Output of a DFT surrogate for possibly hypothetical materials (not first-principles results):

1. ordered MnAlNiGe0.25Si0.75 [Cmmm]: ML-DFT (r2SCAN) estimated E_gap 0.00 eV
2. La2RhAuGa [P4/nmm]: ML-DFT (r2SCAN) estimated E_gap 0.00 eV
3. La2NiSb4Rh [P4/nmm]: ML-r²SCAN+rVV10 estimated E_gap 0.00 eV
4. Sn3SbTe2 [Pnma]: ML-DFT (r2SCAN) estimated E_gap 0.00 eV
5. K3Tl(SeO4)2 [P21]: ML-DFT (r2SCAN) estimated E_gap 4.27 eV
6. SrCd6 [Pm-3m]: ML-DFT (r2SCAN) estimated E_gap 0.00 eV
7. ordered Mg0.6Zn0.4O [C2/m]: ML-DFT (r2SCAN) estimated E_gap 3.33 eV
8. Sc4C2PS [Cm]: ML-DFT (r2SCAN) estimated E_gap 0.00 eV
9. LiBeP [Pnma]: ML-TASK estimated E_gap 2.08 eV
10. LiTlBa2Mg4W2O8(PO4)4 [C2/m]: ML-r²SCAN+rVV10 estimated E_gap 2.81 eV
11. Mo2O3F [Cmcm]: ML-r²SCAN+U estimated E_gap 0.19 eV
12. W3Ir2 [P-3m1]: ML-DFT (r2SCAN) estimated E_gap 0.00 eV
13. VCoPd7 [R-3m]: ML-DFT (r2SCAN) estimated E_gap 0.00 eV
14. Sc3Ga3Se4S11 [R32]: ML-DFT (r2SCAN) estimated E_gap 1.64 eV
15. ZrSi5O5 [C2/m]: ML-DFT (r2SCAN) estimated E_gap 0.49 eV
16. CsNaCaCl3F [Immm]: ML-r²SCAN+rVV10 estimated E_gap 5.90 eV
17. Pr3Ru2Si2 [Pbcm]: ML-DFT (r2SCAN) (remark: 4f levels left out) estimated E_gap 0.00 eV
18. Sc2HfGe2 [P4/mbm]: ML-DFT (r2SCAN) estimated E_gap 0.00 eV
19. LaSc5As6 [R-3m]: ML-r²SCAN+rVV10 estimated E_gap 0.00 eV
20. Hg2CdSiSeS3 [Cm]: ML-TASK estimated E_gap 1.81 eV
21. C12H11ClN2O3 [P21]: ML-r²SCAN+rVV10 estimated E_gap 2.88 eV
22. VCrGe2 [P4mm]: ML-DFT (r2SCAN) estimated E_gap 0.00 eV
23. GeSb2S6 [R3]: ML-r²SCAN+rVV10 estimated E_gap 0.69 eV
24. Ba2NiAl5 [Cmcm]: ML-DFT (r2SCAN) estimated E_gap 0.00 eV